1L MoSSe (Se side down)/AuAl2(111) interface by ML-r2SCAN+rVV10 with HSE06 band edges (remark: this method failed a lab check) → electron barrier 0.73 eV
1L SnS/NiSi2(110) interface by ML-r2SCAN+rVV10 with HSE06 band edges (remark: this method failed a lab check) → electron barrier 1.14 eV